A fitted model's guesses for real and hypothetical materials (not first-principles results)

Crystal & Space group & Theory & Result \\
\hline
Ag3SbO4 & C2221 & ML-DFT-r2SCAN & electronic permittivity by r2SCAN 6.15 \\
Na2Cr2SnSe3S3 & C2/m & ML-DFT-r2SCAN & electronic permittivity 7.30 \\
Li2Sb3Br2O6F23 & Immm & ML-r²SCAN and r²SCAN+rVV10 & electronic permittivity 2.16 \\
Y6WO12 & R-3 & ML-DFT-r2SCAN & electronic permittivity 4.20 \\
magnesium nitrate & Pnma & ML-DFT-r2SCAN & electronic permittivity by r2SCAN 2.43 \\
Li2Zr2Rh2TlBi & I-42d & ML-DFT-HSE06 & electronic permittivity 17.7 \\
Ca3Fe3TaSi2O14 & P21 & ML-DFT-HSE06 & electronic permittivity 3.47 \\
NiReSbO7 & P-3 & ML-HSE06, on the structure from r²SCAN & electronic permittivity in HSE06 3.57 \\
Cs6SCl4 & R-3c & ML-DFT-HSE06 & electronic permittivity 2.67 \\
Ra5Nb4O15 & P3m1 & ML-DFT-r2SCAN & electronic permittivity 4.62 \\
SnGe2Se6 & Cmmm & ML-r²SCAN and r²SCAN+rVV10 & electronic permittivity 7.90 \\
CrSnF5 & Immm & ML-r²SCAN+U+rVV10 and HSE06 & electronic permittivity 2.77 \\
BiCuW2O8 & P-1 & ML-DFT-r2SCAN & electronic permittivity by r2SCAN 6.03 \\
NdMoBO6 & P21/c & ML-DFT-HSE06 & electronic permittivity 3.53 \\
Ca10AgO2(PO4)6 & P-3 & ML-DFT-r2SCAN & electronic permittivity 3.19 \\
Fr4GdTl3S6O26 & C2/c & ML-DFT-HSE06 & electronic permittivity 2.81 \\
wurtz-stannite Li2CdSiS4 & - & ML-DFT-r2SCAN & electronic permittivity by r2SCAN 4.36 \\
ordered Sr0.5Ca0.5Hg3Ti4O12 & R-3 & ML-DFT-r2SCAN & electronic permittivity by r2SCAN 6.79 \\
Sc2AlRuO6 & R3 & ML-r²SCAN+U and HSE06 & electronic permittivity 4.64 \\
bismuth ferrite & Pnma & ML-DFT-HSE06 & electronic permittivity 7.00 \\
SrMgAsF & P4/nmm & ML-DFT-HSE06 & electronic permittivity 5.45 \\
PdSiS3 & Pbam & ML-DFT-r2SCAN & electronic permittivity 6.38 \\
scandium dioxide & Pnma & ML-DFT-r2SCAN & electronic permittivity 4.84 \\
FeTa2O6 & Cmmm & ML-DFT-r2SCAN & electronic permittivity 5.63 \\